Machine-learning estimates, not calculations

We ran ML-estimated HSE06 on interstitial Cu next to interstitial Mn in 3C-SiC (space group F-43m) (remark: shallow levels aren't counted) and found that its transition level ε(3+/2+) measured from the VBM is 0.39 eV.

When F on O's site next to interstitial Mn in monoclinic HfO2 (space group P21/c) is calculated with surrogate HSE06, the association energy for neutral defects (positive means attraction) is 1.62 eV.